Estimates, from a fitted model

# ML-estimated thermal conductivity [W/(m K)]; ML-estimated highest zone-centre phonon frequency [cm⁻¹]; ML-estimated volume per atom V₀ [Å³]; ML-estimated ΔH_f [eV/atom]; ML-estimated Debye temperature Θ_D [K]
Sr2HoAsO6 | 2.9 800 13.33 -3.02 480
ZnPO3 | 3.6 1100 11.76 -2.21 430
Al0.7B0.3N | 20 990 9.33 -1.46 1000
Yb2Hf2S7 | 1.3 360 21.8 -1.99 260
Zr6Co2NiCl17 | 1.4 400 23.9 -1.79 220
SrLiF3 | 3.5 400 11.68 -3.83 470
GeBaS2 | 1.3 330 27.1 -1.39 220
Gd0.97Sc0.03VO4 | 7.9 880 13.67 -3.16 400
ZrTl2S5 | 0.9 420 24.6 -0.87 180
BiLiMn (F-43m, #216) | 4.1 280 22.8 -0.30 200
FeSn3S7 | 1.6 370 22.0 -0.50 270
Mg2Si0.21Ge0.79 | 3.9 270 21.6 -0.34 490
Ca5Rb2Hg6Sb8 | 0.69 180 30.0 -0.58 160
HfNiCl | 5.1 300 17.82 -1.11 260
Ba3Sb2Se7 | 0.65 230 31.0 -1.31 180
Ta2PdSe4 | 1.9 270 20.5 -0.82 190